Within ML-r2SCAN+U, Mg2MoF8 in C2/m (remark: without LO-TO splitting) is found to have a highest phonon wavenumber at q = 0 (without LO–TO splitting) of 653 1/cm.
crystalline IrNb on amorphous HfO2 with 7 O/nm² between them was studied in ML-r²SCAN (remark: a learned potential made the glass), where its unrelaxed work of separation equals 3.6 J m-2.
Within ML-r2SCAN+rVV10, B12H8INO2 in C2/m is found to have a predicted bandgap of 3.5 eV.
PbSn3Se4 in Pm-3m was studied in ML-HSE, where its predicted bandgap equals 0.0 eV.